ML estimates.

Q: What does ML-r2SCAN+rVV10 give for CaLaGd15Zn3Te14 (C2/c, monoclinic)?
A: The predicted band gap is 0.00 eV.

Q: What does ML-r2SCAN+rVV10 give for LiIn4Fe3SnO13 (P-1, triclinic)?
A: The predicted band gap is 1.62 eV.

Task: estimate the ML-DFT (r2SCAN) result for Sc16CoAl47 (I4/mmm).
Answer: predicted band gap 0.00 eV

Task: estimate the ML-DFT (r2SCAN) result for NaSrBi6 (R-3m).
Answer: predicted band gap 0.00 eV